Machine-learning estimates, not calculations

surrogate r²SCAN+rVV10 gives Ni3Se2(01-12) (R32) deposited on CuInSe2(101) (I-42d) (remark: this method failed a lab check: work of separation) a work of separation of 0.46 J/m².

surrogate r²SCAN+rVV10 gives LaRh2(110) (Fd-3m) deposited on SrRuO3(100) (Pnma) a work of separation of 3.48 J/m².

surrogate r²SCAN+rVV10 predicts that NbRh3(111) (Pm-3m) deposited on Pd3Sn(111) (Pm-3m) has a work of separation of 4.22 J/m².

surrogate r²SCAN+rVV10 predicts that TiTe2(0001) (P-3m1) deposited on NiAs(10-10) (P6_3/mmc) has a work of separation of 0.37 J/m².

surrogate r²SCAN+rVV10 predicts that Fm-3m Pd(110) on P-6m2 ZrTe(11-20) has a work of separation of 3.43 J/m².

surrogate r²SCAN+rVV10 gives a film of TiN(001) on matlockite-type BiOCl(001) (remark: this method failed a lab check: a work of adhesion's change between two substrates) a work of separation of 0.64 J/m².

surrogate r²SCAN+rVV10 gives Ru(10-11) (P6_3/mmc) deposited on NbPd3(112) (I4/mmm) a work of separation of 5.08 J/m².

surrogate r²SCAN+rVV10 gives Sr3SiO(010) (Pnma) deposited on CdAs2O6(10-10) (P-31m) a work of separation of 2.77 J/m².

surrogate r²SCAN+rVV10 gives Pd7Se4(110) (P2_12_12) deposited on Nb2GaC(0001) (P6_3/mmc) a work of separation of 4.19 J/m².

surrogate r²SCAN+rVV10 predicts that Ca(110) (Fm-3m) deposited on BaTiO3(110) (P4mm) (remark: this method failed a lab check: work of separation) has a work of separation of 1.97 J/m².

surrogate r²SCAN+rVV10 predicts that NbIr(110) (P4/mmm) deposited on SrSnO3(010) (Pnma) (remark: this method failed a lab check: work of separation) has a work of separation of 3.58 J/m².

surrogate r²SCAN+rVV10 gives ZrTe5(010) (Cmcm) deposited on Co2MnGa(111) (Fm-3m) a work of separation of 1.73 J/m².

surrogate r²SCAN+rVV10 gives Cmcm SnSe(010) on P212121 As2O5(100) a work of separation of 1.34 J/m².

surrogate r²SCAN+rVV10 gives CaTi2O4(001) (Cmcm) deposited on ZnTiO3(0001) (R-3) (remark: this method failed a lab check: work of separation) a work of separation of 1.96 J/m².

surrogate r²SCAN+rVV10 predicts that LiPb(10-11) (R-3m) deposited on Pt2Si(101) (I4/mmm) has a work of separation of 2.33 J/m².

surrogate r²SCAN+rVV10 predicts that Pd2Si(11-21) (P-62m) deposited on Ta2C(01-11) (P-3m1) has a work of separation of 3.46 J/m².

surrogate r²SCAN+rVV10 predicts that Fd-3m ZnGa2O4(100) on P4/nmm PbClF(001) has a work of separation of 0.93 J/m².

surrogate r²SCAN+rVV10 gives Sb2Te(0001) (P-3m1) deposited on TiTc(100) (Pm-3m) a work of separation of 3.03 J/m².

surrogate r²SCAN+rVV10 predicts that GaSb(110) (F-43m) deposited on Lu2WO6(001) (P2/c) has a work of separation of 0.7 J/m².

surrogate r²SCAN+rVV10 gives TbZn(100) (Pm-3m) deposited on NbP(001) (I4_1md) a work of separation of 3.55 J/m².

surrogate r²SCAN+rVV10 predicts that SiC2N4(110) (Pn-3m) deposited on PbTe(100) (Fm-3m) has a work of separation of 0.22 J/m².

surrogate r²SCAN+rVV10 gives P63/mcm Ta5N6(10-10) on I-42m Zr3GeO8(001) (remark: this method failed a lab check: work of separation) a work of separation of 2.78 J/m².

surrogate r²SCAN+rVV10 gives P21/c Pd7Se2(100) on Pm-3m ScRh3(111) a work of separation of 3.16 J/m².

surrogate r²SCAN+rVV10 gives Ti5Te4(110) (I4/m) deposited on MnF2(110) (P4_2/mnm) (remark: this method failed a lab check: work of separation) a work of separation of 0.67 J/m².

surrogate r²SCAN+rVV10 predicts that HfSi(001) (Pnma) deposited on RbErO2(10-14) (R-3m) (remark: this method failed a lab check: work of separation) has a work of separation of 1.37 J/m².

surrogate r²SCAN+rVV10 predicts that Ba3V2O8(0001) (R-3m) deposited on TeO2(101) (P4_12_12) has a work of separation of 0.59 J/m².

surrogate r²SCAN+rVV10 predicts that Cd(0001) on LaAlO3(10−10) (rhombohedral perovskite structure) (remark: this method failed a lab check: a work of adhesion's change between two substrates) has a work of separation of 0.51 J/m².

surrogate r²SCAN+rVV10 gives V(110) (Im-3m) deposited on YSi2(103) (I4_1/amd) a work of separation of 3.46 J/m².

surrogate r²SCAN+rVV10 gives Mo2GaC(0001) (P6_3/mmc) deposited on Cr3Si(111) (Pm-3n) a work of separation of 5.66 J/m².

surrogate r²SCAN+rVV10 predicts that LaRh2(110) (Fd-3m) deposited on LaRu2(110) (Fd-3m) has a work of separation of 3.74 J/m².

surrogate r²SCAN+rVV10 gives Au(111) (Fm-3m) deposited on NdSe(100) (Fm-3m) a work of separation of 1.88 J/m².

surrogate r²SCAN+rVV10 gives TbHg(100) (Pm-3m) deposited on NbB2(10-11) (P6/mmm) a work of separation of 2.95 J/m².